Surrogate-model predictions

GaN(11-20) [P6_3mc] on MgGeAs2(001) [I-42d] | estimated r2SCAN+rVV10 | W_sep 1.2 J/m^2